- Bi(0001) on Bi2O3(−101) (bismite type): ML-r2SCAN+rVV10 with HSE06 band edges n-type Schottky barrier height 1.7 eV
- Pd(001) on CaO(110) (rock salt type): ML-r2SCAN+rVV10 with HSE06 band edges n-type Schottky barrier height 2.8 eV
- CoAl(110) on CaWO4(001) (scheelite type): ML-r2SCAN+rVV10 with HSE06 band edges n-type Schottky barrier height 1.2 eV
- Ni(001) on BeO(11−20) (wurtzite type): ML-r2SCAN+rVV10 with HSE06 band edges n-type Schottky barrier height 5.1 eV
- V(110) on MgWO4(010) (wolframite type): ML-r2SCAN+rVV10 with HSE06 band edges n-type Schottky barrier height 0.5 eV
- Ag(111) on TiO2-terminated SrTiO3(001) (cubic perovskite type): ML-r2SCAN+rVV10 with HSE06 band edges n-type Schottky barrier height 0.3 eV
- Rh(111) on LaScO3(001) (orthorhombic perovskite type): ML-r2SCAN+rVV10 with HSE06 band edges n-type Schottky barrier height 2.8 eV
- Ti(0001) on Ta2O5(100) (B-type pentoxide type): ML-r2SCAN+rVV10 with HSE06 band edges n-type Schottky barrier height 0.8 eV
- Nb(110) on La2SiO5(−101) (X1 oxyorthosilicate type): ML-r2SCAN+rVV10 with HSE06 band edges n-type Schottky barrier height 1.9 eV
- Rh(111) on ZnO(10−10) (wurtzite structure): ML-r2SCAN+rVV10 with HSE06 band edges n-type Schottky barrier height 0.5 eV
- Os(0001) on KCl(110) (rock salt type): ML-r2SCAN+rVV10 with HSE06 band edges n-type Schottky barrier height 2.9 eV
- TiN(001) on ZrO2(101) (tetragonal zirconia structure): ML-r2SCAN+rVV10 with HSE06 band edges n-type Schottky barrier height 1.1 eV
- CoAl(110) on K-terminated KMgF3(001) (cubic perovskite type): ML-r2SCAN+rVV10 with HSE06 band edges n-type Schottky barrier height 5.2 eV
- Ca(001) on AlN(10−10) (wurtzite type): ML-r2SCAN+rVV10 with HSE06 band edges n-type Schottky barrier height 2.4 eV
- Pb(111) on BaSO4(001) (baryte type): ML-r2SCAN+rVV10 with HSE06 band edges n-type Schottky barrier height 3.9 eV
- Mg(0001) on Sr-terminated SrSnO3(010) (orthorhombic perovskite type): ML-r2SCAN+rVV10 with HSE06 band edges n-type Schottky barrier height -0.1 eV
- Cu(001) on Ga2O3(010) (β-gallia structure): ML-r2SCAN+rVV10 with HSE06 band edges n-type Schottky barrier height 1.3 eV
- Pd(001) on Mg-terminated KMgF3(001) (cubic perovskite type): ML-r2SCAN+rVV10 with HSE06 band edges n-type Schottky barrier height 5.1 eV
- Pd(001) on BiOCl(001) (matlockite structure): ML-r2SCAN+rVV10 with HSE06 band edges n-type Schottky barrier height 0.1 eV
- Ir(111) on MgGa2O4(001) (spinel structure): ML-r2SCAN+rVV10 with HSE06 band edges n-type Schottky barrier height 2.1 eV
- Mg(0001) on Al2O3(01−12) (corundum structure): ML-r2SCAN+rVV10 with HSE06 band edges n-type Schottky barrier height 3.2 eV
- Pd(111) on TiO2(110) (rutile structure): ML-r2SCAN+rVV10 with HSE06 band edges n-type Schottky barrier height 0.7 eV
- K(110) on TiO2(001) (anatase structure): ML-r2SCAN+rVV10 with HSE06 band edges n-type Schottky barrier height -0.1 eV
- Mo(110) on ZnGa2O4(001) (spinel type): ML-r2SCAN+rVV10 with HSE06 band edges n-type Schottky barrier height 0.6 eV
- Ga(010) on ZnO(11−20) (wurtzite type): ML-r2SCAN+rVV10 with HSE06 band edges n-type Schottky barrier height -0.1 eV
- Be(0001) on MgO(001) (rock salt type): ML-r2SCAN+rVV10 with HSE06 band edges n-type Schottky barrier height 5.0 eV
- CuAu(101) on Sr-terminated SrHfO3(101) (orthorhombic perovskite type): ML-r2SCAN+rVV10 with HSE06 band edges n-type Schottky barrier height 3.0 eV
- K(110) on LiF(110) (rock salt type): ML-r2SCAN+rVV10 with HSE06 band edges n-type Schottky barrier height 4.0 eV
- Sn(100) on CdF2(110) (fluorite type): ML-r2SCAN+rVV10 with HSE06 band edges n-type Schottky barrier height 0.5 eV
- Os(0001) on BeAl2O4(101) (olivine type): ML-r2SCAN+rVV10 with HSE06 band edges n-type Schottky barrier height 4.8 eV
- Ca(001) on Ta2O5(100) (B-type pentoxide type): ML-r2SCAN+rVV10 with HSE06 band edges n-type Schottky barrier height 0.4 eV
- TiN(001) on Ca-ended CaTiO3(010) (orthorhombic perovskite structure): ML-r2SCAN+rVV10 with HSE06 band edges n-type Schottky barrier height 0.2 eV